A fitted model's guesses for real and hypothetical materials.

Q: What does ML-DFT (r2SCAN) give for the (100) surface of NiW2O6 (Pbcn)?
A: The H adsorption energy (r2SCAN) is -0.17 eV.

Task: estimate the ML-DFT (r2SCAN) result for a (31-3)-oriented Mg3Zr2C5Ni10 surface (Cm, no. 8).
Answer: r²SCAN adsorption energy of OH -1.75 eV

Task: estimate the ML-RPBE result for a (151)-oriented TiMn5 surface (Cmmm, no. 65).
Answer: DFT (RPBE) adsorption energy for N* -1.86 eV

Q: What does ML-DFT (r2SCAN) give for a (021)-oriented Mg4Zr4Ta2Mo6Sb2C9 surface (C2/m, no. 12)?
A: The H adsorption energy (r2SCAN) is -0.91 eV.

Q: What does ML-RPBE give for a (201)-oriented Nb2MoB2 surface (P4/mbm, no. 127)?
A: The DFT (RPBE) adsorption energy for O* is -1.76 eV.

Task: estimate the ML-RPBE result for a (10-1)-oriented Ti5VC5 surface (C2/m, no. 12).
Answer: DFT (RPBE) adsorption energy for C* 0.25 eV

Q: What does ML-RPBE give for a (11-21)-oriented Sc2Ge surface (P-62m, no. 189)?
A: The DFT (RPBE) adsorption energy for N* is -2.94 eV.

Task: estimate the ML-DFT (r2SCAN) result for a (100)-oriented titanium(IV) carbonate surface (P21/c, no. 14).
Answer: Cl adsorption energy (r2SCAN) 0.99 eV

Q: What does an ML model of the study of adsorption in HSE06+D4 (starting from r²SCAN's structures) give for the (100) surface of BeIn2SiAs4 (I-4)?
A: The hydrogen adsorption energy E_ads at the HSE06-D4 level is -0.16 eV.

Q: What does ML-DFT (r2SCAN) give for a (112)-oriented Ti3PdO surface (I4/mcm, no. 140)?
A: The H adsorption energy (r2SCAN) is -1.16 eV.

Q: What does ML-RPBE give for a (100)-oriented PdAsSe surface (P213, no. 198)?
A: The ΔE_CO* (RPBE) is -0.17 eV.

Q: What does an ML model of the study of adsorption in HSE06 (starting from r²SCAN's structures) give for the (001) surface of PrNi2B2C (I4/mmm)?
A: The hydrogen adsorption energy calculated with the HSE06 hybrid functional is -0.56 eV.

Task: estimate the ML-DFT (r2SCAN) result for the (001) surface of Ti5WO13 (P2/m).
Answer: r²SCAN adsorption energy of CO -0.26 eV

Q: What does an ML model of the study of adsorption in HSE06+D4 (starting from r²SCAN's structures) give for a (100)-oriented Zr3TaC2 surface (I-4m2, no. 119)?
A: The sulfur adsorption energy E_ads at the HSE06-D4 level is -3.88 eV.

Task: estimate the ML-RPBE result for the (100) surface of Ca2BiO4 (Fd-3m).
Answer: ΔE_OH* (RPBE) 0.73 eV

Task: estimate the ML model of the study of adsorption in HSE06 (starting from r²SCAN's structures) result for a (111)-oriented La2Zn3Si surface (Fmmm, no. 69).
Answer: H2O adsorption energy (HSE06) -0.75 eV

Task: estimate the ML model of the study of adsorption in HSE06+D4 (starting from r²SCAN's structures) result for a (0001)-oriented MgGaCo3Pd5Au surface (P3m1, no. 156).
Answer: hydrogen adsorption energy E_ads at the HSE06-D4 level -0.25 eV

Q: What does ML-BEEF-vdW, on RPBE's structures give for a (10-10)-oriented ZrRh4Zn3 surface (R-3m, no. 166)?
A: The O adsorption energy (BEEF-vdW) is -0.47 eV.

Task: estimate the ML-DFT (r2SCAN) result for a (0001)-oriented zirconium tin carbide surface (P63/mmc, no. 194).
Answer: H adsorption energy (r2SCAN) -1.59 eV

Task: estimate the ML-RPBE result for a (010)-oriented Ca2Ag3 surface (Cmcm, no. 63).
Answer: DFT (RPBE) adsorption energy for H* -0.16 eV

Task: estimate the ML-RPBE result for a (010)-oriented Y10HfAl4Fe9P6 surface (Pmm2, no. 25).
Answer: DFT (RPBE) adsorption energy for N* -1.55 eV

Q: What does an ML model of the study of adsorption in HSE06 (starting from r²SCAN's structures) give for a (100)-oriented NiCo3 surface (Im-3, no. 204)?
A: The hydrogen adsorption energy calculated with the HSE06 hybrid functional is -0.67 eV.

Task: estimate the ML-RPBE result for the (10-10) surface of Sc10TiFeRu12 (P-62c).
Answer: ΔE_CO* (RPBE) -2.47 eV

Q: What does ML-RPBE give for the (210) surface of NiP2 (Pa-3)?
A: The ΔE_OH* (RPBE) is -0.11 eV.